Predictions of a model fitted to DFT for possibly hypothetical materials

Within ML-r²SCAN, Mg2VInN4 (magnesium vanadium indium nitride) (No. 31) is found to have a rate of change of the band gap with pressure of 19 meV/GPa.

Within ML-r²SCAN+U, GaInVPO8 (No. 57) is found to have a rate of change of the band gap with pressure of 13 meV/GPa.